Surrogate-model predictions

corundum (Al2O3), Zr–Be defect pair (Zr(Al)–Be(i)); ML-estimated DFT-HSE06; binding energy (positive if they attract) (Zr_Al(+1) + Be_i(0) → Zr_Al–Be_i(+1)): 1.44 eV
AlN, Fe–S defect pair (Fe(Al)–S(N)); ML-estimated DFT-HSE06; binding energy (positive if they attract) (Fe_Al(-1) + S_N(+1) → Fe_Al–S_N(0)): 1.2 eV
4H-SiC (space group P63mc), Mg on Si's site next to Sn on C's site; surrogate DFT-HSE06; binding energy (positive if they attract) (Mg_Si(-1) + Sn_C(0) → Mg_Si–Sn_C(-1)): 1.25 eV
GaN, vacancy–Li defect pair (V(N)–Li(i)); ML-estimated DFT-HSE06; binding energy (positive if they attract) (v_N(0) + Li_i(+1) → v_N–Li_i(+1)): 0.51 eV
HfO2 (space group Pca21), Br on O's site next to interstitial H; estimated DFT-HSE06; binding energy (positive if they attract) (Br_O(+3) + H_i(+1) → Br_O–H_i(+4)): -0.3 eV
cubic diamond (C), K–C defect pair (K(C)–C(i)); ML-predicted DFT-HSE06; binding energy (positive if they attract) (Fermi level at mid-gap): 4.73 eV
Si, Bi–Cl defect pair (Bi(Si)–Cl(i)); estimated DFT-HSE06; binding energy (positive if they attract) (Bi_Si(+1) + Cl_i(+1) → Bi_Si–Cl_i(+2)): -0.37 eV
monoclinic ordered Hf0.5Zr0.5O2 (space group No. 7), O–Zr defect pair (O(Hf)–Zr(O)), ordered alloy phase; ML-predicted DFT-HSE06; binding energy (positive if they attract) (O_Hf(-2) + Zr_O(0) → O_Hf–Zr_O(-2)): 5.55 eV